We used a machine-learned model to estimate what the named method would give for every value below; these are not calculations or measurements. Some random noise has been added.

This section concerns the Ru-Ta pair (Ru_Ge–Ta_i) in zinc-blende Si0.5Ge0.5 (ordered mixed crystal), whose binding energy Eb (positive means attraction) for neutral defects in ML-predicted HSE06 is 2.0 eV.
Within the ML-predicted r²SCAN approximation, the solute segregation energy (energy with the dopant at its preferred interface site less that with it in the semiconductor) for an extra sulfur atom between lattice sites sitting between the CoSi$_2$ film and the Ge(111) surface (remark: an idealized interface) takes the value -1.30 eV.
Modelling TiN(001) on MgO(110) with carbon at 0.38 monolayer coverage trapped beneath the film (remark: this method failed a lab check: a work of adhesion's change between two substrates) with ML-predicted r²SCAN+rVV10, one finds that the relaxed work of adhesion is 1.38 J m⁻².
The ML-predicted r²SCAN functional places the segregation energy for the Lu$_3$Si$_5$/Ge(100) interface with an interstitial nitrogen atom (remark: an idealized interface) at -2.62 eV.
Using ML-predicted HSE06, we find that the binding energy E_b for neutral pair from neutral constituents (isolated defects minus complex) for the Cu_Ge–Pd_i complex in Ge is 1.3 eV.
For the CuAu(101)-on-WO$_3$(001) interface carrying 1.1e15 nitrogen atoms per square centimetre (remark: this method failed a lab check: a work of adhesion's change between two substrates), we find the ML-predicted r²SCAN+rVV10 interfacial work of separation to be 0.4 J m⁻².
For a single bismuth atom replacing Si at the interface of SiGe(100) with an overlayer of amorphous Ti$_{0.6}$Zn$_{0.4}$O$_{1.6}$ (remark: an idealized interface; a learned potential made the glass), we find the ML-predicted r²SCAN best-site segregation energy (interface minus semiconductor interior) to be -0.65 eV.
According to ML-predicted HSE06, the association energy (neutral pair from neutral constituents, positive if bound) for an interstitial Ag atom neighboring a La substitutional on Ti in rutile TiO2 equals 3.14 eV.
The ML-predicted r²SCAN value of the segregation energy (energy change on moving the dopant from inside the semiconductor to its most stable interface site) for one arsenic atom in place of a host Si atom at the interface between Al and Si(100) (remark: an idealized interface) is -1.5 eV.
ML-predicted r²SCAN predicts the bulk-to-interface transfer energy (dopant energy at the best interface site minus that in the semiconductor) for nitrogen on a host lattice site located at the SiGe(110)/Ni$_2$Si boundary (remark: an idealized interface) to be about -2.3 eV.
ML-predicted HSE06 predicts the overall binding energy for the dopant-decorated vacancy MgIn2V in diamond cubic Si (No. 227) (remark: all defects neutral) to be 5.29 eV.
Entry for Sc on B's site next to interstitial N in BN (F-43m): ML-predicted HSE06 binding energy of the complex for neutral defects (energy released on pairing) = 0.6 eV.
The interstitial trapping energy for interstitial carbon bound to a vacancy decorated with three N on adjacent substitutional sites in silicon-I (remark: all defects neutral), according to ML-predicted HSE06, is about 1.2 eV.
For a system consisting of the scandium-hydrogen pair (Sc_{i}–H_{O}) in C-type Y2O3, the ML-predicted HSE06 binding energy of the complex for neutral defects (positive = bound) is 1.59 eV.
ML-predicted HSE06 sequential binding energy (energy with which the preformed neutral cluster holds one further neutral interstitial) for the chlorine interstitial attached to a vacancy whose nearest neighbours include four Bi in Si-I: 0.8 eV.
Next is O-terminated PdCoO$_2$(0001) coated with Au(111), with 6.3 silicon atoms per square nanometre at the boundary (remark: not checked against measurements), where ML-predicted r²SCAN puts the interfacial work of separation at about 1.38 J m⁻².
With the ML-predicted r²SCAN functional, the segregation energy for the indium-on-Si substitution at the amorphous Sc$_{0.9}$Hf$_{0.1}$O$_{1.55}$/Si(100) interface (remark: an idealized interface; a learned potential made the glass) works out to 0.0 eV.
Question: For Ge (germanium) containing interstitial hydrogen attached to a complex of one vacancy and one Bi on adjoining lattice sites, what is the attachment energy (one extra neutral interstitial joining a neutral cluster, positive if bound) in ML-predicted HSE06? Answer: 1.93 eV.
